Surrogate-model predictions

Q: What does ML-estimated HSE06 give for La on Hf's site next to interstitial K in HfO2 [Pca21] (remark: shallow levels aren't counted)?
A: The (+/0) charge transition level above the VBM is 0.61 eV.

Q: What does estimated HSE06 give for the chlorine–sulfur complex (Cl_Si–S_C) in 4H-silicon carbide (remark: shallow levels aren't counted)?
A: The (0/−) charge transition level above the VBM is 2.69 eV.